# Values estimated by a neural network

Within ML-r2SCAN, Co2B (Fddd) is found to have a bulk modulus of 271 GPa.
A vacant arsenic site in Ca2AlGeAs (P21/m) was studied in ML-DD-RSH-CAM (remark: further charges may be stable), where its transition level above valence band (+1/0) equals 0.59 eV.